Compound; Symmetry; Case; Method; ΔE_C* (r2SCAN) [eV]
HfTaN; P4/nmm, #129; (001) face; ML-r²SCAN; 3.40